In place of calculations or measurements, all entries below give a machine-learned model's estimate of what the named method would yield. Some random noise has been added.

We report the ML-r2SCAN meta-GGA dopant segregation energy for one Mo atom in an interstitial position at an interface site in the HfGe (FeB type)/Si (111) stack (remark: an idealized interface) as -3.6 eV.
The ML-HSE06 hybrid DFT functional places the pair binding energy (energy released on pairing) for neutral defects for the Li–Na complex (Li_i–Na_Ge) in Ge at 1.6 eV.
With exchange and correlation described by ML-r2SCAN meta-GGA, the segregation energy (dopant energy at the best interface site minus that inside the semiconductor) for an extra Ag atom between lattice sites at the buried interface of Zr2Si (relaxed from COD 2310931)-covered SiGe (110) (remark: an idealized interface) is -1.9 eV.
The impurity-modified work of separation obtained with ML-r2SCAN meta-GGA for an overlayer of Al3Sc (111) on TiSi2 (010) (C49 structure) with Al at a coverage of 1/4 ML at the buried interface (remark: not checked against measurements) is 1.7 J/m^2.
Checked the ML-r2SCAN meta-GGA interfacial work of separation for Bi (0001) deposited over 5.3e14 C atoms per square centimetre on TiSi2 (010) (C49 structure) (remark: not checked against measurements) and got 0.4 J/m^2.
[ML-r2SCAN meta-GGA] The relaxed adhesion energy (work per area to split the interface, minimized over which surface keeps the impurity) for an overlayer of Bi (0001) on W-terminated WC (0001) (tungsten carbide type) with a sheet density of 3.4e14 O atoms per cm² at the buried interface (remark: not checked against measurements) is about 0.5 J/m^2.
The short answer is that the ML-r2SCAN meta-GGA dopant segregation energy for substitutional C in the interfacial region of V5Si3 (relaxed from COD 1539602)/SiGe (001) (remark: an idealized interface) is -1.6 eV.
The ML-r2SCAN meta-GGA data give the segregation energy (final minus initial energy as the dopant leaves the semiconductor interior for the best interface site) for the Os/Si (110) interface with a single Be atom replacing Si (remark: an idealized interface) as -2.5 eV.
For the Pd (001)/SrMoO3 (110) (cubic perovskite type) interface after the addition of an amount of Mn equivalent to 0.92 ML (remark: not checked against measurements), the film-substrate work of separation (including relaxation, with the impurity remaining on the surface where it is more stable) expected from ML-r2SCAN meta-GGA is about 2.4 J/m^2.
Entry for Se at a site normally held by Si at the interface of a-Lu0.8Ti0.2O1.6 on Si (001) (remark: an idealized interface; a learned potential made the glass): ML-r2SCAN meta-GGA interface segregation energy (referenced to the dopant inside the semiconductor, negative if the best interface site attracts it) = about -1.42 eV.
The short answer is that the ML-r²SCAN+rVV10 relaxed interfacial work of separation for an overlayer of Ru (0001) on TaB (111) (CrB type) with B at an areal density of 9.8 nm^-2 at the buried interface (remark: this method has passed no lab check, and failed one on pairs that react) is 5.2 J/m^2.
With ML-HSE06 hybrid DFT, the E_bind for neutral defects (energy cost of separating the pair) for H on Ge's site next to Se on Ge's site in diamond-cubic Ge (Fd-3m) is about 2.03 eV.
Q: What is the ML-HSE06 hybrid DFT pairing energy (positive means attraction) for neutral pair from neutral constituents for a pair made of germanium-site cadmium and the tantalum interstitial (Cd_Ge–Ta_i) in rutile GeO2 (No. 136)? A: 5.6 eV.
Result for the Cr interstitial in the interfacial region of HfGe2 (C49)/Si (001) (remark: an idealized interface), ML-r2SCAN meta-GGA level, segregation energy (final minus initial energy as the dopant leaves the semiconductor interior for the best interface site): -1.7 eV.
Checked the ML-HSE06 hybrid DFT binding energy (positive if they attract) (between neutral defects) for the (Mn_Si + Co_i) complex in zinc blende SiGe (No. 216, chemically ordered alloy) and got 1.87 eV.
